At the ML-r2SCAN+rVV10 level, melt-quenched amorphous As–P–Te–Se (30 at.% As, 17 at.% P, 19 at.% Te and 34 at.% Se) (remark: a learned potential made the glass) shows a ΔE_form of 0.06 eV/atom. At the ML-r2SCAN+rVV10 level, melt-quenched amorphous Ba-Si-Al-O-N (cation ratio Ba:Si:Al = 47:39:14, N/(N+O) = 0.19) (remark: a learned potential made the glass) shows a ΔE_form of -2.82 eV/atom. At the ML-r2SCAN+rVV10 level, melt-quenched amorphous Ge–Si–S (27 at.% Ge, 33 at.% Si and 40 at.% S) (remark: a learned potential made the glass) shows a ΔE_form of -0.22 eV/atom. According to ML-r2SCAN+rVV10, melt-quenched amorphous Ge–Si–Se (42 at.% Ge, 28 at.% Si and 30 at.% Se) (remark: a learned potential made the glass) has a ΔE_form of -0.02 eV/atom.